Surrogate-model predictions

wurtzite AlN, C$_\text{i}$-Ge$_\text{Al}$ / ML-estimated HSE06 (remark: shallow levels aren't counted) / (+2/+1) charge transition level above the VBM: 1.67 eV
monoclinic HfO2 in P21/c, B on Hf's site next to P on O's site / ML-predicted HSE06 (remark: shallow levels aren't counted) / (+6/+4) charge transition level above the VBM: 1.19 eV
HfO$_{4}$Zr in Pc, no. 7, Mg$_\text{Zr}$-La$_\text{Zr}$, atomically ordered alloy / ML-predicted HSE06 (remark: shallow levels aren't counted) / (0/-1) charge transition level above the VBM: 0.96 eV
rutile O$_{2}$Sn in P4$_{2}$/mnm, no. 136, Ge$_\text{Sn}$-Be$_\text{Sn}$ / ML-HSE06 (remark: shallow levels aren't counted) / (+2/+1) charge transition level above the VBM: 0.28 eV
zincite (OZn), Cu$_\text{Zn}$-Ba$_\text{Zn}$ / estimated HSE06 (remark: shallow levels aren't counted) / (+1/0) charge transition level above the VBM: 0.27 eV
zinc-blende GeSi, V$_\text{Si}$-Al$_\text{Ge}$, atomically ordered alloy / surrogate HSE06 (remark: shallow levels aren't counted) / (-1/-2) charge transition level above the VBM: 0.77 eV
baddeleyite (O$_{2}$Zr), Ni$_\text{i}$-Ba$_\text{Zr}$ / ML-HSE06 (remark: shallow levels aren't counted) / (+1/0) charge transition level above the VBM: 1.3 eV
corundum (Al$_{2}$O$_{3}$), Mg$_\text{Al}$-As$_\text{Al}$ / ML-estimated HSE06 (remark: shallow levels aren't counted) / (+1/-1) charge transition level above the VBM: 4.3 eV
β-Ga$_{2}$O$_{3}$, V$_\text{Ga}$-As$_\text{Ga}$ / ML-HSE06 (remark: shallow levels aren't counted) / (+2/+1) charge transition level above the VBM: 0.72 eV
low quartz (O$_{2}$Si), Li$_\text{i}$-C$_\text{O}$ / ML-HSE06 (remark: shallow levels aren't counted) / (+1/0) charge transition level above the VBM: 3.28 eV
rutile GeO$_{2}$, Se$_\text{O}$-N$_\text{O}$ / estimated HSE06 (remark: shallow levels aren't counted) / (+1/0) charge transition level above the VBM: 1.75 eV
bixbyite In$_{2}$O$_{3}$, O$_\text{i}$-S$_\text{O}$ / surrogate HSE06 (remark: shallow levels aren't counted) / (+5/+2) charge transition level above the VBM: 0.91 eV
InGaZnO4 in P2/m, Cd on In's site next to Ti on Zn's site, an ordered alloy / ML-estimated HSE06 (remark: shallow levels aren't counted) / (+2/+1) charge transition level above the VBM: 0.02 eV
cubic BN, Cr$_\text{i}$-Mg$_\text{B}$ / surrogate HSE06 (remark: shallow levels aren't counted) / (0/-1) charge transition level above the VBM: 5.06 eV
zinc-blende AsGa, interstitial vanadium atom adjacent to an interstitial Na atom / ML-predicted HSE06 (remark: shallow levels aren't counted) / (+2/+1) charge transition level above the VBM: 0.87 eV
beta-Si3N4 in P63/m, Ba on Si's site next to Sb on Si's site / estimated HSE06 (remark: shallow levels aren't counted) / (-1/-3) charge transition level above the VBM: 4.39 eV
wurtzite GaN in P63mc, Ge on Ga's site next to interstitial Be / surrogate HSE06 (remark: shallow levels aren't counted) / (+3/+1) charge transition level above the VBM: 2.68 eV
cubic GaSb, Zn$_\text{Ga}$-F$_\text{Sb}$ / ML-HSE06 (remark: shallow levels aren't counted) / (+1/-1) charge transition level above the VBM: 0.51 eV
4H-CSi, P$_\text{C}$-Al$_\text{C}$ / ML-HSE06 (remark: shallow levels aren't counted) / (+1/0) charge transition level above the VBM: 1.13 eV
rhombohedral LaAlO3 in R-3c, Li on Al's site next to a vacancy of La / ML-estimated HSE06 (remark: shallow levels aren't counted) / (-1/-2) charge transition level above the VBM: 0.87 eV